Estimates for ideal, clean interfaces

ML-predicted r2SCAN+rVV10 run on hexagonal La10Si8O3 (10-10)/bcc Ta (100) finished: work of separation = 2.79 J/m²
ML-predicted r2SCAN+rVV10 run on hexagonal Ru (10-10)/monoclinic ScTaO4 (110) (remark: this method failed a lab check: work of separation) finished: work of separation = 1.55 J/m²
ML-predicted r2SCAN+rVV10 run on tetragonal Pd4S (001)/orthorhombic Bi2SiO5 (110) (remark: this method failed a lab check: work of separation) finished: work of separation = 1.3 J/m²
ML-predicted r2SCAN+rVV10 run on orthorhombic Hf3AlN (010)/tetragonal Ni3P (101) finished: work of separation = 4.71 J/m²
ML-predicted r2SCAN+rVV10 run on fcc Pt (100)/tetragonal YB4 (100) finished: work of separation = 4.04 J/m²
ML-predicted r2SCAN+rVV10 run on orthorhombic Zr3AlN (010)/cubic Si (111) (remark: this method failed a lab check: work of separation) finished: work of separation = 3.81 J/m²
ML-predicted r2SCAN+rVV10 run on Ca (111)/Pd2Si (11−21) (Fe2P type) interface (remark: this method has passed no lab check, and failed one on pairs that react) finished: work of separation = 2.39 J/m²
ML-predicted r2SCAN+rVV10 run on monoclinic NbAs2 (001)/hexagonal TaSi2 (0001) finished: work of separation = 3.43 J/m²